formula; symmetry; functional; estimated least direct gap [eV]
RbTl3ZnH2OsCl13; P4_2, #77; ML-r2SCAN+rVV10; 0.66